However they are worded, all statements below give machine-learned estimates of the named method's results, not calculations or measurements. Some random noise has been added.

Applied to Ge with an interstitial Ta atom sitting right next to Zr substituting for Ge, ML-HSE06 gives the binding energy (drop in energy from two distant neutral defects to one neutral pair) as 2.15 eV.
Question: For one Li atom in an interstitial position and a single P atom replacing Ge in adjacent positions in the SiGe, ordered as zinc blende (the real alloy is random) lattice (remark: all defects neutral), what is the defect-defect binding energy in ML-HSE06? Answer: 0.3 eV.
Modelling Nb at an interstitial site trapped by the Be4V complex in silicon (remark: all defects neutral) with ML-HSE06, one finds that the interstitial-to-cluster binding energy is 2.33 eV.
For the pair binding energy (neutral charge states, negative if unbound) for Si (Fd-3m) containing a single Sn atom replacing Si and an extra Hf atom between lattice sites as nearest neighbours, the ML-HSE06 value is 0.42 eV.
